Estimates from a network trained on simulations (not calculations)

ML-r2SCAN meta-GGA run on Al2O3–crystalline ZrWC2 interface (remark: a learned potential made the glass) finished: rigid work of separation = 1.43 J/m2
ML-r2SCAN meta-GGA run on Ca2Mg2O12Pu3Zr in P4_1, tetragonal, (100) facet finished: ionization potential (IP) = 3.96 eV
ML-HSE06 + spin-orbit coupling run on Al0.4375In0.5625As/In0.5625Al0.4375As0.625P0.375 interface (substrate: In0.75Al0.25As(001)) (remark: this method failed a lab check) finished: conduction band offset of the second layer with respect to the first layer = 0.16 eV
ML-r²SCAN+rVV10 run on SbSe3Y in Pnma, orthorhombic finished: total (electronic + ionic) dielectric constant = 29.3
ML-r2SCAN meta-GGA run on La2Nd2O10PbSr2Zn in R3, rhombohedral, (0001) facet, from the bulk band edges (remark: 4f levels left out) finished: ionization potential (IP) = 4.08 eV
ML-r²SCAN+U run on O11V2W2 in Cmm2, orthorhombic, T = 300 K finished: isotopically pure lattice thermal conductivity = 4.1 W m-1 K-1
ML-r²SCAN+rVV10 run on Ca(111) on NaTaO3(010) (orthorhombic perovskite structure) (remark: this method failed a lab check) finished: ideal work of separation = 1.17 J/m2
ML-HSE06 hybrid DFT run on Bi2Cu11O12 in P-1, triclinic finished: estimated energy gap = 1.83 eV
ML-r²SCAN+rVV10 run on 1L-MoSSe (S side down) on a PdTe2 electrode finished: unrelaxed W_sep = 0.29 J/m2
ML-r2SCAN meta-GGA run on CaSrO2 in P4/mmm finished: electron effective mass = 0.52 m_0
ML-HSE06 hybrid DFT run on BaTa2O6 in C2/m, interstitial H (remark: further charges may be stable) finished: transition level ε(0/+) measured from the VBM = 4.33 eV
ML-r²SCAN+rVV10 run on CsSmCdS3 in Cmcm, at 300 K finished: isotopically pure lattice thermal conductivity = 1.57 W m-1 K-1
ML-HSE06 hybrid DFT run on In2PSb in P6_3/mmc, hexagonal finished: estimated energy gap = 0.00 eV
ML-r2SCAN meta-GGA run on amorphous Zr0.79Y0.17Fe0.04 (remark: a learned potential made the glass) finished: ρ = 6.15 g/cm^3
ML-r2SCAN meta-GGA run on Hg2O6RuTe in R3, rhombohedral finished: electronic part of the relative permittivity at the r²SCAN level = 8.9
ML-r2SCAN meta-GGA run on Ca3NaNpO6 in R-3c, rhombohedral finished: estimated energy gap = 1.05 eV